Formula; Space group; Method; Mean imaginary part of the interband dielectric function from 800 to 2500 nm
NbVW; I4mm; ML-r2SCAN; 35.9